At the ML-HSE level, VTaO5(11-1) surface [C2/c] (from the bulk band edges) shows an ionization energy of 9.92 eV. At the ML-r²SCAN level, the (001) surface of Mg6Se5S [C2/m] (from the bulk band edges) shows an ionization energy of 5.70 eV. At the ML-r²SCAN level, the (001) surface plane of Y-211 (Y211) (from the bulk band edges) shows an ionization energy of 4.07 eV. At the ML-HSE level, the (231) surface of TlSnTeS3 [Ima2] (from the bulk band edges) shows an ionization energy of 5.66 eV. According to ML-r²SCAN, lanthanum gallate(10-12) surface [P63/mmc] (from the bulk band edges) has an ionization energy of 6.47 eV. At the ML-r²SCAN level, Ba2Ge(010) surface [Pnma] (from the bulk band edges) shows an ionization energy of 2.24 eV. According to ML-HSE, Y2ScAlS6(10-1) surface [P21/c] (from the bulk band edges) has an ionization energy of 6.53 eV. According to ML-r²SCAN, titania(111) surface [P21/m] (from the bulk band edges) has an ionization energy of 7.62 eV. According to ML-HSE, Ba3SbF12(100) surface [P-1] (from the bulk band edges) has an ionization energy of 9.32 eV. At the ML-r²SCAN+U level, Y2MgTeO6(111) surface [P21/c] (from the bulk band edges) shows an ionization energy of 5.54 eV. At the ML-HSE level, MgGaF5(010) surface [C2221] (from the bulk band edges) shows an ionization energy of 11.52 eV. According to ML-HSE, GdPtF7(100) surface [P21/c] (from the bulk band edges) has an ionization energy of 10.44 eV. According to ML-HSE, the (331) surface plane of potassium hexachlororuthenate(IV) [Fm-3m] (from the bulk band edges) has an ionization energy of 7.12 eV. At the ML-r²SCAN+U level, NaMoH2F8(191) surface [Cccm] (from the bulk band edges) shows an ionization energy of 7.97 eV. According to ML-HSE, MgZrNi2Sb2(101) surface [I-42d] (from the bulk band edges) has an ionization energy of 4.03 eV. According to ML-r²SCAN+U, Na2CeCoF8(11-2) surface [P2/m] (from the bulk band edges) has an ionization energy of 7.17 eV.